Surrogate-model predictions

ML-estimated HSE06 predicts that Cu replacing a Hf atom next to a Co_i interstitial in HfZrO4 (Pc) (an ordered alloy) has a defect-pair binding energy for Cu_Hf(-2) + Co_i(+1) → Cu_Hf–Co_i(-1) of 1.93 eV.

ML-predicted HSE06 predicts that N on O's site next to interstitial K in monoclinic ZrO2 has a charge-conserving binding energy for N_O(+2) + K_i(+1) → N_O–K_i(+3) of -0.21 eV.

surrogate HSE06 gives lithium in an interstitial position paired with vanadium in an interstitial position in diamond-cubic germanium (Fd$\bar{3}$m, No. 227) an association energy (neutral defects, positive means attraction) of 0.51 eV.

surrogate r2SCAN predicts that Te(i) in charge state +2 in bixbyite In2O3 has a migration energy of 1.3 eV.

estimated HSE06 gives one As atom in place of a host Si atom with a single Li interstitial as its nearest neighbour in silicon a binding energy (positive if they attract) (Fermi level at the conduction band's bottom) of 0.04 eV.

surrogate HSE06 predicts that a single Cr interstitial as a nearest neighbour of As substituting for Ga in wurtzite GaN (P63mc) (remark: shallow levels aren't counted) has a transition level above valence band (+4/+3) of 0.75 eV.

estimated HSE06 gives mobile interstitial Bi, q = +5 in GeO2 (P42/mnm) (rutile) an activation energy for migration of 1.93 eV.

ML-r2SCAN predicts that Sb(i) in charge state +3 in zinc-blende ZnTe has a migration barrier of 1.15 eV.

ML-estimated HSE06 predicts that the Ga_i defect and a single Zn atom replacing Ga side by side in zinc-blende GaAs has a charge-conserving binding energy for Zn_Ga(-1) + Ga_i(+3) → Zn_Ga–Ga_i(+2) of 1.44 eV.

ML-estimated HSE06 predicts that the first-neighbour pair formed by a single Y atom replacing Al and Ag occupying one Al site in alpha-Al2O3 has a binding energy (positive if they attract) (Ag_Al(+1) + Y_Al(0) → Ag_Al–Y_Al(+1)) of 0.49 eV.

surrogate HSE06 gives F on O's site next to interstitial Be in α-quartz SiO2 a fixed-charge binding energy for F_O(+1) + Be_i(0) → F_O–Be_i(+1) of 3.44 eV.

estimated HSE06 gives the first-neighbour pair formed by Nb substituting for W and substitutional Zr on the W site in 2H-WS2 (P63/mmc) a binding energy (positive if they attract) (Nb_W(-1) + Zr_W(-1) → Nb_W–Zr_W(-2)) of -0.55 eV.

estimated HSE06 predicts that a complex of a single Ag atom replacing Ga and the Mo_Ga substitutional defect at nearest-neighbour separation in β-Ga2O3 (remark: shallow levels aren't counted) has a thermodynamic charge transition level (+1/0) from the valence band of 1.99 eV.

estimated HSE06 gives a nearest-neighbor pair of a P atom occupying a C site and Bi on the Si site in 4H-SiC (P63mc) a binding energy (positive if they attract) (Bi_Si(+1) + P_C(+1) → Bi_Si–P_C(+2)) of -0.66 eV.

ML-estimated HSE06 gives the nearest-neighbour configuration of Al on the Si sublattice and substitutional Nb on the Si site in zircon-type ZrSiO4 a fixed-charge binding energy for Al_Si(0) + Nb_Si(+1) → Al_Si–Nb_Si(+1) of 0.17 eV.

ML-estimated HSE06 gives Au on the Ge site paired with Zn replacing a Ge atom in SiGe, ordered as zinc blende (the real alloy is random) a reaction energy gain for Au_Ge(0) + Zn_Ge(-2) → Au_Ge–Zn_Ge(-2) of 0.27 eV.

ML-predicted HSE06 gives Ge on Mo's site next to Ge on Mo's site in 2H-MoS2 (P63/mmc) an equilibrium binding energy at the valence band's top of 0.01 eV.

ML-HSE06 gives the N-on-O substitution in the first coordination shell of one Be atom in an interstitial position in monoclinic HfO2 (P21/c) (remark: shallow levels aren't counted) a transition level above valence band (+7/+6) of 0.33 eV.

estimated HSE06 predicts that Sc at a Mg site next to Zr at a Mg site in rock-salt MgO has a binding energy (positive if they attract) (Sc_Mg(0) + Zr_Mg(0) + e⁻ → Sc_Mg–Zr_Mg(-1)) of 0.71 eV.

estimated HSE06 predicts that Cl on O's site next to W on Be's site in wurtzite BeO has a binding energy for Cl_O(+1) + W_Be(+2) → Cl_O–W_Be(+3) of -1.26 eV.

surrogate HSE06 gives the 1NN complex of Mn at an interstitial site with substitutional Li on the Ti site in anatase TiO2 a binding energy of the neutral pair of 5.63 eV.

ML-predicted HSE06 predicts that a nearest-neighbor pair of Ta in place of one Zn atom and Ag replacing a Zn atom in wurtzite ZnO (remark: shallow levels aren't counted) has a thermodynamic charge transition level (+2/+1) from the valence band of 2.15 eV.

estimated HSE06 gives a nearest-neighbor pair of Fe at a La site and Fe in place of one La atom in hexagonal La2O3 (remark: shallow levels aren't counted) a ε(-2/-4) − E_V of 4.74 eV.

ML-estimated HSE06 gives the Zn vacancy next to a Be interstitial in zinc-blende ZnS (F-43m) a binding energy for all-neutral constituents of 6.38 eV.

surrogate HSE06 gives hafnium in place of one aluminum atom paired with a manganese atom occupying an aluminum site in wurtzite AlN (P63mc) (remark: shallow levels aren't counted) a transition level above valence band (0/-1) of 5.14 eV.

estimated HSE06 gives Hf on Al's site next to Zr on Al's site in rhombohedral LaAlO3 a binding energy with the Fermi level at mid-gap of -0.04 eV.

estimated HSE06 gives interstitial H next to interstitial N in cubic Sc2O3 a pair binding energy at total charge 0 of 1.16 eV.

ML-HSE06 predicts that substitutional W on the Y site and the N-on-O substitution side by side in bixbyite Y2O3 (remark: shallow levels aren't counted) has a ε(+4/+3) referenced to the valence band edge of 0.95 eV.

estimated HSE06 predicts that the Sr_Al-Li_i pair in zinc-blende AlAs (F-43m) has a E_B (neutral) of 2.26 eV.

ML-estimated r2SCAN gives interstitial Re [+1] in InGaAs2 (P-4m2) (ordered zinc-blende) a rate-limiting migration barrier of 0.84 eV.

surrogate HSE06 gives a nearest-neighbor pair of a Sn vacancy and a Fe_Sn substitution in litharge-type SnO (remark: shallow levels aren't counted) a ε(0/-1) referenced to the valence band edge of 0.14 eV.

surrogate HSE06 predicts that a complex of Y at a Si site and substitutional Zr on the Si sublattice in β-Si3N4 (P63/m) has an energy lowering upon pairing, Y_Si(0) + Zr_Si(0) → Y_Si–Zr_Si(0) of 0.23 eV.